Surrogate-model predictions

{"formula": "Ta(110) coating on rhombohedral MoB2-structured MoB2(10−14)", "xc": "ML-r2SCAN+rVV10", "remark": "this method has passed no lab check, and failed one on pairs that react", "separation work [J m⁻²]": 5.45}
{"formula": "I4/mmm ZrH2(101) on Cmcm YGe(010)", "xc": "ML-r2SCAN+rVV10", "ideal work of separation (W_sep) [J m⁻²]": 2}
{"formula": "Pm-3m ScPt(110) on Pm-3m CsPbCl3(110)", "xc": "ML-r2SCAN+rVV10", "remark": "this method failed a lab check: work of separation", "ideal work of separation (W_sep) [J m⁻²]": 1.07}
{"formula": "Pt2Ge(10-11)/SiTe2(0001) interface", "xc": "ML-r2SCAN+rVV10", "ideal work of separation (W_sep) [J m⁻²]": 1.53}
{"formula": "Ta2Si(101)/WB2(0001) interface", "xc": "ML-r2SCAN+rVV10", "ideal work of separation (W_sep) [J m⁻²]": 4.97}
{"formula": "OsAl2(110)/RbHoSe2(10-14) interface", "xc": "ML-r2SCAN+rVV10", "ideal work of separation (W_sep) [J m⁻²]": 1.09}
{"formula": "IrO2(110)/Zn(0001) interface", "xc": "ML-r2SCAN+rVV10", "ideal work of separation (W_sep) [J m⁻²]": 2.11}
{"formula": "HfIr3(110)/AgInSe2(101) interface", "xc": "ML-r2SCAN+rVV10", "remark": "this method failed a lab check: work of separation", "ideal work of separation (W_sep) [J m⁻²]": 2.61}